# ML estimates for known or invented materials

At the ML-r2SCAN meta-GGA level, tetragonal YV4Ru5 [P4/mmm] shows a lowest plasmon of 11 eV. At the ML-r2SCAN meta-GGA level, tetragonal BiAg3Si [I4mm] shows a lowest plasmon of 11 eV. According to ML-r2SCAN meta-GGA, cubic Hf2MoTl [Fm-3m] has a lowest plasmon of 15 eV. At the ML-r2SCAN meta-GGA level, rhombohedral Si2Pd4CuSb [R-3m] shows a lowest plasmon of 16 eV. According to ML-r2SCAN meta-GGA, tetragonal BaGa2Bi2Pd2Au2 [P-4m2] has a lowest plasmon of 11 eV. At the ML-r2SCAN meta-GGA level, monoclinic La3Co2Ga3 [C2/m] shows a lowest plasmon of 13 eV. At the ML-r2SCAN+rVV10 level, monoclinic Y6GeAs2S3 [C2/m] shows a lowest plasmon of 16 eV. At the ML-r2SCAN meta-GGA level, orthorhombic YRh2Al2 [Pbcn] shows a lowest plasmon of 16 eV. At the ML-r2SCAN meta-GGA level, rhombohedral Zn3In2Ga4Co4Sn2 [R3] shows a lowest plasmon of 14 eV. According to ML-r2SCAN meta-GGA, tetragonal Zr5AlGe [P4/mmm] has a lowest plasmon of 16 eV. According to ML-r2SCAN meta-GGA, Ba2Cu2In3 [C2/m] has a lowest plasmon of 10 eV. At the ML-r2SCAN meta-GGA level, tetragonal ordered ZrVSn0.5Si0.5 [P4mm] shows a lowest plasmon of 18 eV. According to ML-r2SCAN meta-GGA, tetragonal Ca4La6Zr3Cu8Ni2 [P4/mbm] has a lowest plasmon of 12 eV. According to ML-r2SCAN meta-GGA, HfZr12Ta3Al32 [Pmmm] has a lowest plasmon of 17 eV. According to ML-r2SCAN meta-GGA, monoclinic La3IrV [C2/m] has a lowest plasmon of 11 eV. According to ML-r2SCAN meta-GGA, tetragonal MgScTi5Au2 [P4/mbm] has a lowest plasmon of 13 eV.